Machine-learning estimates for known or invented materials

compound  space group  system  functional  remark  result
(101) ZnAl2P2S surface  #44  from the bulk band edges  ML-HSE  -  ionization energy 6.24 eV
amorphous Te-Ge-Sb (33 at.% Ge and 14 at.% Sb, balance Te)  -  -  an ML model of a learned potential  -  mass per unit volume 5.70 g/cm^3
Fm-3m strontium selenide (100) deposited on Pnma strontium metavanadate (001)  -  -  ML-r²SCAN+rVV10 with HSE06 band edges  -  valence-band offset (SrSe minus SrV2O6) 2.97 eV
(010) Ca3MoN4 surface  #31  -  ML-r²SCAN  -  surface energy per unit area 0.89 J m-2
Ga solute in Ag at 400 K  -  -  ML-r²SCAN  -  free energy change per solute atom on segregation from the bulk to grain boundaries -0.18 eV
(112) ThAu2Al2 surface  #129  -  ML-RPBE  -  DFT-RPBE adsorption energy E_ads of O -2.22 eV
Th10TaOs4O20  #87  -  ML-r²SCAN+U  -  shear modulus μ 71 GPa
Nb3Au2 on AlGaN2(0001)  -  -  ML-r²SCAN with HSE06 band edges  this method failed a lab check  n-type Schottky barrier 1.21 eV
Fe2WO4  #15  -  ML-r²SCAN+D4  without LO-TO splitting  highest phonon wavenumber at q = 0 (without LO–TO splitting) 747 cm-1
NbFe9Bi2  #121  -  ML-r²SCAN  -  estimated electronic band gap 0.00 eV
amorphous Si30Ga27Ni26Nb17 oxide  -  -  ML-r²SCAN  a learned potential made the glass  static dielectric constant 9.3
gallium telluride monolayer/vanadium diselenide  -  -  ML-r²SCAN+rVV10 with HSE06 band edges  this method failed a lab check  n-type Schottky barrier 1.41 eV
Ag4AuAl  #35  -  ML-r²SCAN  -  shear modulus μ 30.2 GPa
Ta  Im-3m  dilute In solute  ML-r²SCAN  -  ΔH_sol (elemental solute reference) 0.12 eV
amorphous Se-Te-Sb-As (33 at.% Te, 17 at.% Sb and 8 at.% As, balance Se)  -  -  ML-r²SCAN with HSE06's shift  a learned potential made the glass; this method failed a lab check  estimated Tauc optical gap 0.85 eV
Mn3SbC4O16  C2221  -  ML-r²SCAN  -  ΔH_f -1.56 eV/atom
(11-22) In14Hf12O45 surface  #149  -  ML-r²SCAN  -  ionization energy 6.59 eV
(112) SrCaMnS3 surface  #63  -  ML-r²SCAN+rVV10  -  surface energy per unit area 0.72 J m-2
Bi5Sn  #12  -  ML-r²SCAN  -  bulk modulus 38.0 GPa
PdRu2Zn5  #191  -  ML-r²SCAN  -  shear modulus μ 58 GPa
amorphous silicon gallium oxide (Ga/(Si+Ga) = 0.46)  -  -  ML-r²SCAN  a learned potential made the glass  static dielectric constant 6.21
BaCrTi(VO4)3  #161  -  ML-r²SCAN+U and HSE06  -  electronic contribution to the dielectric constant 4.22
In2SiS5  C2221  -  ML-r²SCAN+rVV10  -  ΔH_f -0.71 eV/atom
H14C17SN4O4  #122  -  ML-r²SCAN+rVV10  -  ΔH_f -0.09 eV/atom
K6MnTe4  #186  -  ML-r²SCAN+rVV10  -  ΔH_f -1.16 eV/atom
SiO2/HfO2 (amorphous, oxide dipole layer with Cs/Y = 75/25)  -  -  ML-r²SCAN  a learned potential made the glass; this method failed a lab check; the HfO2 is largely crystalline  change in threshold voltage -1.790 V
Fddd titanium digermanide (111)/C2/m manganese phosphorus trisulfide (001) junction  -  -  ML-r²SCAN+rVV10  this method failed a lab check  ideal work of separation (W_sep) 0.27 J m-2
amorphous tellurium niobium gallium oxide (Nb/(Te+Nb+Ga) = 0.23, Ga/(Te+Nb+Ga) = 0.1)  -  -  ML-r²SCAN+rVV10  a learned potential made the glass  density (d) 5.23 g/cm^3
I41md tantalum arsenide (101) contact on Pmc21 AlGaN2(010) [wurtzite (10-10)]  -  -  ML-r²SCAN+rVV10 with HSE06 band edges  this method failed a lab check  n-type Schottky barrier 1.74 eV
TlScTe3  #11  Tl_Te center  ML-DD-RSH-CAM  further charges may be stable  acceptor ionization energy (0/−) 0.47 eV
bismuth(0001)/lithium gallate (010) interface  -  -  ML-r²SCAN+rVV10  this method failed a lab check  separation work 0.40 J m-2
Zn2SnGeP4  #2  at 300 K  ML-r²SCAN  -  κ_lat without phonon-isotope scattering 32.3 W/m-K